1. Au(111)–ML SnS2 interface: ML-r²SCAN+rVV10 unrelaxed interfacial cleavage energy 0.62 J m⁻²